{"formula": "Al0.8125Ga0.1875As0.9375P0.0625/InSb heterojunction, pseudomorphic on ZnTe(110)", "xc": "ML-HSE06 + SOC", "remark": "this method failed a lab check", "valence band offset E_v(Al0.8125Ga0.1875As0.9375P0.0625) − E_v(InSb) [eV]": -1.20}
{"formula": "Mg2TaN3", "sg": "No. 15", "case": "Mg-on-Ta antisite defect, Δμ at the growth limit of lowest defect ΔH_f", "xc": "ML-r2SCAN with HSE06 band edges", "remark": "further charges may be stable", "defect formation energy at mid-gap [eV]": 2.69}
{"formula": "Y2MnBiO6", "sg": "No. 14", "xc": "ML-r2SCAN+U", "hole effective mass m_h* [m_0]": 2.03}
{"formula": "Pt3Sn(111) on PbF2(110) (fluorite structure)", "xc": "ML-r2SCAN+rVV10", "remark": "this method failed a lab check", "work of interfacial separation per unit area [J/m2]": 0.58}
{"formula": "Sr0.5Ca0.5TiO3/NaTa0.25Nb0.75O3 heterojunction, pseudomorphic on KNbO3(001)", "xc": "an ML model of a dielectric-dependent hybrid + SOC", "remark": "this method failed a lab check", "valence band offset E_v(Sr0.5Ca0.5TiO3) − E_v(NaTa0.25Nb0.75O3) [eV]": 0.14}
{"formula": "Cd2Ge3O8", "sg": "No. 12", "case": "O vacancy diffusion, ion charge: -2, path: the easiest", "xc": "ML-r2SCAN on a learned potential's paths", "E_m [eV]": 0.95}
{"formula": "Se17H19NB2", "sg": "No. 36", "xc": "ML-r2SCAN+rVV10", "hole effective mass m_h* [m_0]": 4.1}
{"formula": "La3Ge2Si", "sg": "No. 62", "case": "(210) face", "xc": "ML-r2SCAN meta-GGA", "surface energy per unit area [J/m2]": 0.84}
{"formula": "NaTl2LaBr6", "sg": "No. 146", "xc": "ML-r2SCAN+rVV10", "hole effective mass m_h* [m_0]": 2.94}
{"formula": "InGaP2(001)/VH2 interface", "xc": "ML-r2SCAN with HSE06 band edges", "remark": "this method failed a lab check", "n-type Schottky barrier [eV]": 0.68}
{"formula": "Pd(001) coating on NaF(110)", "xc": "ML-r2SCAN+rVV10 with HSE06 band edges", "n-type Schottky barrier [eV]": 4.05}
{"formula": "I4/mmm Sr4P2O(001) with a R-3m PtCoO2(11-20) overlayer", "xc": "ML-r2SCAN+rVV10 with HSE06 band edges", "remark": "this method failed a lab check", "n-type Schottky barrier [eV]": 1.12}
{"formula": "MgGa2 on AlGaN2(0001)", "xc": "ML-r2SCAN with HSE06 band edges", "remark": "this method failed a lab check", "n-type Schottky barrier [eV]": 1.86}
{"formula": "Tl on BP(001)", "xc": "ML-r2SCAN meta-GGA", "interface energy [J/m2]": 1.13}
{"formula": "C13H9FO3", "sg": "No. 2", "xc": "ML-r2SCAN and r2SCAN+rVV10", "electronic contribution to the dielectric constant": 3.03}
{"formula": "TiCr3Ge4C2", "sg": "No. 12", "xc": "ML-r2SCAN meta-GGA", "bulk modulus [GPa]": 129}